Machine-learning estimates for known or invented materials

According to ML-r²SCAN, OsIrSiP7 [Pc] has a conduction-band effective mass of 0.6 mₑ.

According to ML-r²SCAN, Mo3Mn2Mg3O14 [Cmcm] has a conduction-band effective mass of 7 mₑ.

At the ML-r²SCAN+rVV10 level, HgAg2TeBr2 [I4] shows a conduction-band effective mass of 0.3 mₑ.

According to ML-HSE06 with spin-orbit coupling where it matters, over all directions, AlGeSe3 [R-3] (carriers: electrons) has a conduction-band effective mass of 0.22 mₑ.